Estimates, from a fitted model

# ML-estimated Debye temperature [kelvin]; ML-estimated thermal conductivity [W/(cm K)]
Te1.5Se0.5AuI | 140 0.0060
zinc mercury selenide (Zn0.3Hg0.7Se) | 170 0.0093
samarium yttrium iron silicide (SmY2Fe9Si5) | 460 0.054
Tm-Cd-Fe compound TmCd2Fe | 220 0.137
ZnSiNi2Bi2 (F-43m) | 220 0.174
Ta-Nb compound Ta0.23Nb0.77 | 260 0.419
PdSe0.61Te1.39 | 200 0.159
niobium molybdenum boride (Nb0.9Mo0.1B2) | 840 0.72